Surrogate-model predictions

When cobalt hopping between interstitial positions in rock-salt MgO (q=+2) is calculated with ML-estimated r²SCAN, the migration barrier is 0.53 eV.
When vacancy-assisted diffusion of substitutional phosphorus on gallium sites in zinc-blende GaSb (q=+1) is calculated with ML-estimated HSE06, the migration barrier is 2.1 eV.
We ran ML-estimated r²SCAN on Co migration by the interstitial mechanism in BN [P63/mmc] (hexagonal, charge +2) and found that its migration barrier is 0.43 eV.
We ran surrogate r²SCAN on antimony hopping between interstitial positions in zinc-blende AlAs (q=+1) and found that its migration barrier is 1.05 eV.